Estimated by a model fitted to DFT

α-Al2O3, Zr_Al-Co_i pair by estimated HSE06 (remark: shallow levels aren't counted) -> (+4/+3) level measured from the valence band maximum 0.54 eV